According to ML-DFT (r2SCAN), monoclinic Sr4In18Ga2Pd17 (Cm, No. 8) has an ε2 at 1.5 eV excluding the intraband (Drude) term of 23. At the ML-DFT (r2SCAN) level, SrAl8ZnCoPd3 (C2/m) shows an elastic constant C12 of 66 GPa.